Machine-learning estimates, not calculations

Compound; Functional; Remark; Ideal work of separation [J/m²]
NiMnSb(110)/Sr2SnS4(100) interface; surrogate r2SCAN+rVV10; this method failed a lab check: work of separation; 1
CoGa(110)/BaBiO3(10-1) interface; surrogate r2SCAN+rVV10; this method failed a lab check: work of separation; 2
Yb(111)/SrCO3(100) interface; surrogate r2SCAN+rVV10; this method failed a lab check: work of separation; 0.9
FeNi3(111)/WSe2(0001) interface; surrogate r2SCAN+rVV10; this method failed a lab check: work of separation; 1.1
interface between V(110) and LiGaO2(100); surrogate r2SCAN+rVV10; this method failed a lab check: a work of adhesion's change between two substrates; 2.8
V3Sb(111)/CeO2(111) interface; surrogate r2SCAN+rVV10; this method failed a lab check: work of separation; 3.4
Fm-3m Ag(100) on Pcca BiGaO3(001); surrogate r2SCAN+rVV10; this method failed a lab check: work of separation; 0.8
Ima2 Ba2In2O5(100) on Pbcm CaNb2O4(100); surrogate r2SCAN+rVV10; -; 3.1
MoP2(021)/MgO(100) interface; surrogate r2SCAN+rVV10; this method failed a lab check: work of separation; 0.5
K2Se3(110)/MgF2(110) interface; surrogate r2SCAN+rVV10; -; 0.5
Pnnm Zr2Se(100) on Pnma IrSi(011); surrogate r2SCAN+rVV10; -; 2.2
δ-NbN(100)/Co2MnGa(110) interface; surrogate r2SCAN+rVV10; -; 2.8
LaMg(110)/Ag(111) interface; surrogate r2SCAN+rVV10; -; 2
R-3c Al2O3(0001) on P-3m1 CaCd2Sb2(0001); surrogate r2SCAN+rVV10; -; 1.4
Pm-3m Ti3AlN(110) on R-3m Bi(0001); surrogate r2SCAN+rVV10; -; 2.4
Mg(10-10)/La4Ti3O12(01-12) interface; surrogate r2SCAN+rVV10; this method failed a lab check: work of separation; 1.1
DyH2(110)/SrTl(110) interface; surrogate r2SCAN+rVV10; -; 1
Ti2C(111)/Ba4Ta2O9(0001) interface; surrogate r2SCAN+rVV10; this method failed a lab check: work of separation; 0.8
ScAl3(110)/CuAlSe2(110) interface; surrogate r2SCAN+rVV10; this method failed a lab check: work of separation; 1.6
ScRh3(110)/Ag2O(110) interface; surrogate r2SCAN+rVV10; this method failed a lab check: work of separation; 4
Cu2SnTe3(101)/LiZn(111) interface; surrogate r2SCAN+rVV10; -; 1.4
ZrSi2(010)/GeSb2Te4(0001) interface; surrogate r2SCAN+rVV10; this method failed a lab check: work of separation; 1.6
F-43m ZnSe(110) on Fm-3m NaCl(110); surrogate r2SCAN+rVV10; -; 0.7
NiMnSb(110)/TiSi2(010) [Fddd] interface; surrogate r2SCAN+rVV10; -; 2.4
TaSi2(0001)/TlBr(110) interface; surrogate r2SCAN+rVV10; this method failed a lab check: work of separation; 1
Bi(0001) on BaO(110) (rock salt structure); surrogate r2SCAN+rVV10; this method failed a lab check: a work of adhesion's change between two substrates; 0.6
Fm-3m NbN(100) on R-3m AgScO2(0001); surrogate r2SCAN+rVV10; this method failed a lab check: work of separation; 1.4
NbP(103)/Au(111) interface; surrogate r2SCAN+rVV10; -; 2
Te(10-10)/MgSiAs2(001) interface; surrogate r2SCAN+rVV10; -; 0.9
ZrNi3(10-10)/LiTl(110) interface; surrogate r2SCAN+rVV10; -; 2.4
Ni3C(11-23)/LuMg(110) interface; surrogate r2SCAN+rVV10; -; 4
ZrB2(10-11)/HfRu(100) interface; surrogate r2SCAN+rVV10; -; 4.5